a-RhNbO4–MoS2 monolayer interface by ML-r²SCAN with hybrid band edges (remark: a learned potential made the glass; this method failed a lab check) => electron injection barrier 0.49 eV
a-Ge0.6Al0.4O1.8–Ge interface by ML-r²SCAN with hybrid band edges, after melting in r²SCAN (remark: this method failed a lab check) => electron injection barrier 1.77 eV
a-BNdO3–GaN interface by ML-r²SCAN with hybrid band edges (remark: a learned potential made the glass; this method failed a lab check; 4f levels left out) => electron injection barrier 2.55 eV
amorphous Zr0.7Nd0.3O1.85 on monolayer MoS2 by ML-r²SCAN with hybrid band edges (remark: a learned potential made the glass; this method failed a lab check; 4f levels left out) => electron injection barrier 2.72 eV
a-Be0.8Nb0.2O1.8N0.2–4H-SiC interface by ML-r²SCAN with hybrid band edges (remark: a learned potential made the glass; this method failed a lab check) => electron injection barrier 0.36 eV
a-Y0.6Ta0.4O1.9–Si interface by ML-r²SCAN with hybrid band edges (remark: a learned potential made the glass; this method failed a lab check) => electron injection barrier 1.30 eV
a-Sm0.6Y0.4O1.5–Si interface by ML-r²SCAN with hybrid band edges (remark: a learned potential made the glass; this method failed a lab check; 4f levels left out) => electron injection barrier 1.56 eV
a-Nd0.6Ta0.4O1.16N0.5–4H-SiC interface by ML-r²SCAN with hybrid band edges (remark: a learned potential made the glass; this method failed a lab check; 4f levels left out) => electron injection barrier -0.10 eV